The following values are all machine-learning estimates of the named functional's results, rather than calculations or measurements. Some random noise has been added.

Modelling an extra H atom between lattice sites held at a vacant site bordered by four Ge in substitutional positions in elemental silicon (Si) with surrogate HSE06, one finds that the interstitial binding energy (relative to the existing neutral cluster and a distant neutral interstitial, positive if bound) is 2.14 eV.
Surrogate HSE06 | interstitial Mn next to interstitial W in diamond-cubic Ge (Fd-3m) | binding energy E_b for neutral pair from neutral constituents (energy cost of separating the pair) | 1.6 eV
Surrogate HSE06 predicts the binding energy (neutral pair from neutral constituents, positive if bound) for the complex formed by silver at a substitutional site and cadmium at a substitutional site in α-germanium to be 1.3 eV.
Method: surrogate HSE06; property: binding energy (positive if bound) for neutral defects; structure: a H interstitial paired with a Nb interstitial in diamond cubic Si (#227); value: about 1.19 eV.
